Er2(SeO3)3 in P-1, at 300 K by ML-r²SCAN → isotopically pure lattice thermal conductivity 1.7 W/(m K)
RuS2 in I4122, temperature: 300 by ML-r²SCAN → mean lattice thermal conductivity with one isotope of each element at 300 K by the Boltzmann equation in r2SCAN 28 W/(m K)
KCu2TaSe4 in Ama2, at 300 K by ML-r²SCAN → isotopically pure lattice thermal conductivity 0.5 W/(m K)
B17H17S2 in P4/mmm, at 300 K by ML-r2SCAN+rVV10 → isotopically pure lattice thermal conductivity 1.9 W/(m K)
BeCdZn2Te4 in I-4, temperature: 300 by ML-r2SCAN+rVV10 → mean lattice thermal conductivity with one isotope of each element at 300 K by the Boltzmann equation in r2SCAN 8 W/(m K)
Ca2LaRuO6 in P21 by ML-r²SCAN → mean lattice thermal conductivity with one isotope of each element at 300 K by the Boltzmann equation in r2SCAN 2.3 W/(m K)
LaIrSbO6 in P312, at 300 K by ML-r²SCAN → isotopically pure lattice thermal conductivity 6 W/(m K)
ZrCd2Cu4P2Se6S4 in Fmm2, at 300 K by ML-r²SCAN → isotopically pure lattice thermal conductivity 1.2 W/(m K)
NaGaSi2O6 in Cc, at 300 K by ML-r²SCAN → isotopically pure lattice thermal conductivity 5 W/(m K)
MnV2C2O9 in P-1, at 300 K by ML-r2SCAN+U → isotopically pure lattice thermal conductivity 4 W/(m K)
B3AsSe2 in P-6, at 300 K by ML-r²SCAN → isotopically pure lattice thermal conductivity 124 W/(m K)
Fe2SiS4 in Pnma, at 300 K by ML-r²SCAN → isotopically pure lattice thermal conductivity 2.6 W/(m K)